formula  space group  functional  m_e* [m_0]
C12H20N2O2S  P2_1, #4  ML-r2SCAN+rVV10  6.3